Every entry in this file is a machine-learned estimate of what the listed functional would return, not a calculated or measured result. Some random noise has been added.

In estimated r2SCAN, the energy of segregation (dopant at the optimal interface site minus dopant in the semiconductor) associated with a substitutional S atom at the buried interface of Sn-covered Si(111) (remark: an idealized interface) is -2.2 eV.
Modelling ZrGe2 on Ge(111) with one In atom in place of a host Ge atom at the interface (remark: an idealized interface) with estimated r2SCAN, one finds that the segregation energy (minimum dopant energy over interface sites minus its energy within the semiconductor) is -0.7 eV.
With exchange and correlation described by estimated r2SCAN, the best-site segregation energy for an interface between ZrSi2 (C49) and Si(110) containing vanadium at an interstitial site (remark: an idealized interface) is -2.1 eV.
For a substitutional C atom at the SiGe(110) face beneath a layer of Tl (remark: an idealized interface), the estimated r2SCAN interface segregation energy (lowest-energy interface site minus semiconductor bulk site) is about -0.30 eV.
As for O at an interstitial site at the interface that Si(110) forms with NbH2 (remark: an idealized interface), the minimum segregation energy (interface minus semiconductor interior, at the most favourable site) with estimated r2SCAN comes out at about -0.03 eV.
Within estimated r2SCAN, the segregation energy per atom (most stable interface position minus a position inside the semiconductor) for the Pd_i defect placed at the amorphous Sc0.6La0.4O1.5-on-Si(001) interface (remark: an idealized interface; a learned potential made the glass) comes to about 0.2 eV.
Density functional theory with estimated r2SCAN puts the segregation energy (negative when the best interface site is more stable than a site inside the semiconductor) for W at an interstitial site at the interface that Ge(001) forms with LaSi2 (ThSi2 type) (remark: an idealized interface) at about -2.71 eV.
For an interstitial F atom at the buried interface of amorphous Ba0.8La0.2O1.1-covered Si(001) (remark: an idealized interface; a learned potential made the glass), we find the estimated r2SCAN solute segregation energy (energy with the dopant at its preferred interface site less that with it in the semiconductor) to be -3.3 eV.
Entry for Rh2Sb on Si(001) with a single Be atom replacing Si at the interface (remark: an idealized interface): estimated r2SCAN bulk-to-interface segregation energy = -1.4 eV.
Method: estimated r2SCAN; property: segregation energy (energy change on moving the dopant from inside the semiconductor to its most stable interface site); structure: an interface between WNi4 (relaxed from COD 1523560) and Si(110) containing one S atom in place of a host Si atom (remark: an idealized interface); value: -2.2 eV.
For the Yb3Ge5/Ge(111) heterointerface hosting S at an interstitial site (remark: an idealized interface), the bulk-to-interface segregation energy expected from estimated r2SCAN is -4.4 eV.
